According to ML-r²SCAN, the (111) surface plane of cubic MgAg [Fm3̄m] has an electron work function of 3.64 eV.

According to ML-r²SCAN, the (110) surface plane of tetragonal SrAg₉Ga₂ [I4₁/amd] has an electron work function of 3.76 eV.

At the ML-r²SCAN level, the (100) surface plane of orthorhombic Sb₇WGa₁₆ [F222] shows an electron work function of 4.46 eV.

At the ML-r²SCAN level, the (100) surface of Pd2PbBi [Cmc21] shows an electron work function of 4.19 eV.

According to ML-r²SCAN, the (101̄4) surface plane of hexagonal Sc₂TiZn₆ [P6/mmm] has an electron work function of 3.91 eV.

According to ML-r²SCAN, the (40-1) surface of Sr2Ni3Zn2 [C2/m] has an electron work function of 2.96 eV.

According to ML-r²SCAN, the (011̄8) surface plane of rhombohedral Mn₂Ni₄AlSi [R3̄m] has an electron work function of 4.66 eV.

At the ML-r2SCAN+rVV10 level, the (110) surface plane of tetragonal Ba₂Cd [I4/mmm] shows an electron work function of 2.53 eV.